CaLaAuSi3 (space group Fmmm) by ML-DFT-r2SCAN => interband imaginary permittivity ε″ at 1.5 eV 13
ordered ThTe4.5Se1.5As2 (space group P42/nmc) by ML-r2SCAN+rVV10 => interband imaginary permittivity ε″ at 1.5 eV 18
La3Mg3PaAl6TcSn4 (space group P3m1) by ML-DFT-r2SCAN => interband imaginary permittivity ε″ at 1.5 eV 27
GaMo4Se8 (space group Pc) by ML-DFT-r2SCAN => interband imaginary permittivity ε″ at 1.5 eV 4.1
Ca5In10Ga3Sn5Ge2 (space group P63/mmc) by ML-DFT-r2SCAN => interband imaginary permittivity ε″ at 1.5 eV 42
Sr28Sc23CuSi3Ag7 (space group P4/nmm) by ML-DFT-r2SCAN => interband imaginary permittivity ε″ at 1.5 eV 17
Sc3PaCo3C7 (space group C2/c) by ML-DFT-r2SCAN => interband imaginary permittivity ε″ at 1.5 eV 21
Cr2Mn2Ir3Pd (space group P-4m2) by ML-DFT-r2SCAN => interband imaginary permittivity ε″ at 1.5 eV 37
Sr2Pd3Cu2As (space group P4/mmm) by ML-DFT-r2SCAN => interband imaginary permittivity ε″ at 1.5 eV 16
Y3P (space group Pm-3n) by ML-DFT-r2SCAN => interband imaginary permittivity ε″ at 1.5 eV 21
U7Al4Ir8Pt28 (space group P21/c) by ML-DFT-r2SCAN => interband imaginary permittivity ε″ at 1.5 eV 37
Cu2GeTe2Se (space group Cmc21) by ML-r2SCAN+rVV10 => interband imaginary permittivity ε″ at 1.5 eV 9
NbSb2S3 (space group P21/m) by ML-r2SCAN+rVV10 => interband imaginary permittivity ε″ at 1.5 eV 11
Al10Zn8BIr4 (space group P-1) by ML-DFT-r2SCAN => interband imaginary permittivity ε″ at 1.5 eV 27
Mn7Si2B6 (space group I-4m2) by ML-DFT-r2SCAN => interband imaginary permittivity ε″ at 1.5 eV 29
niobium trisulfide (space group Cmcm) by ML-r2SCAN+rVV10 => interband imaginary permittivity ε″ at 1.5 eV 4.0